Wherever a method is named below, the value is a machine-learned estimate of what it would give, not a calculation or measurement. Some random noise has been added.

Modelling TaYO<sub>4</sub> on Si(100) with one vanadium atom in an interstitial position at the interface (remark: an idealized interface; a learned potential made the glass) with ML-predicted r2SCAN, one finds that the segregation energy (dopant energy at the best interface site minus that inside the semiconductor) is about -0.1 eV.
Result for an interface holding an amount of Si equivalent to 0.21 ML between Ru(0001) and β-YF3-structured YF<sub>3</sub>(001) (remark: not checked against measurements), ML-predicted r2SCAN level, work of separation after relaxation: 0.4 J/m^2.
The predicted relaxed separation work for Co(0001) on delafossite-structured PdCoO<sub>2</sub>(01-12) with 1/3 ML of F between them (remark: not checked against measurements), using ML-predicted r2SCAN, is 1.14 J/m^2.
The ML-predicted HSE06 result for the pair binding energy (neutral defects, positive means attraction) of an interstitial Ta atom adjacent to an interstitial Cr atom in monoclinic HfO2 is 1.02 eV.
For Ag(001) on tugarinovite-structured WO<sub>2</sub>(111) with an amount of B equivalent to 0.38 ML trapped beneath the film (remark: this method has passed no lab check, and failed one on pairs that react), ML-predicted r2SCAN+rVV10 gives the interfacial work of separation (both surfaces relaxed, impurity retained by the one that binds it more strongly) as 1.6 J/m^2.
Checked the ML-predicted HSE06 neutral-interstitial binding energy for diamond-cubic Ge (Fd-3m) containing a single Cr interstitial attached to a vacancy whose nearest neighbours include three N and got about 3.2 eV.
Estimated film-substrate work of separation (including relaxation, with the impurity remaining on the surface where it is more stable) for α-MoB-structured MoB(112) coated with RuAl(110), with C at 7.8 atoms per nm² at the boundary (remark: not checked against measurements) (ML-predicted r2SCAN): about 3.7 J/m^2.
The ML-predicted r2SCAN value of the interfacial dopant segregation energy for the Ge-on-Si substitution at an interface site in the Hf<sub>3</sub>Si<sub>2</sub>/Si(100) stack (remark: an idealized interface) is about -0.1 eV.
For one Ge atom in place of a host Si atom at the junction of ZrGe and Si(100) (remark: an idealized interface), the ML-predicted r2SCAN interfacial segregation energy is -0.1 eV.
Within ML-predicted HSE06, the interstitial trapping energy (energy before capture minus energy after, neutral charge states throughout) for diamond cubic silicon containing the N interstitial attached to a complex of one vacancy and two Ge on adjoining lattice sites comes to 4.15 eV.
If you need the interface segregation energy (lowest-energy interface site minus semiconductor bulk site) for Cl at an interstitial site at the buried interface of Ta (bcc)-covered Si(110) (remark: an idealized interface), ML-predicted r2SCAN gives about -3.8 eV.
ML-predicted r2SCAN segregation energy per dopant atom for Yb<sub>3</sub>Si<sub>5</sub> on SiGe(100) with an interstitial Ti atom at the interface (remark: an idealized interface): -1.6 eV.
Checked the ML-predicted r2SCAN+rVV10 interfacial work of separation (both surfaces relaxed, impurity retained by the one that binds it more strongly) for the Pd(111)/rock salt-structured TiN(110) junction incorporating 12.4 B atoms per square nanometre (remark: this method has passed no lab check, and failed one on pairs that react) and got 3.89 J/m^2.
